Surrogate-model predictions

Within ML-estimated HSE06, Fe on Al's site next to Zn on Al's site in alpha-Al2O3 in R-3c is found to have a binding energy (positive if they attract) (Fe_Al(+1) + Zn_Al(0) → Fe_Al–Zn_Al(+1)) of 0.63 eV.

F substituting for N complexed with Y substituting for Ga in gallium(III) nitride was studied in ML-HSE06, where its binding energy (positive if they attract) (F_N(+2) + Y_Ga(0) → F_N–Y_Ga(+2)) equals 0.51 eV.

A Zn substitutional complexed with Cr in an interstitial position in carbon in Fd-3m, cubic was studied in ML-HSE06, where its binding energy (positive if they attract) (between neutral defects) equals 7.03 eV.

Within estimated HSE06, Ag substituting for C complexed with Ta substituting for C in 4H-carborundum is found to have a binding energy (positive if they attract) (Ag_C(-3) + Ta_C(+1) → Ag_C–Ta_C(-2)) of 1.67 eV.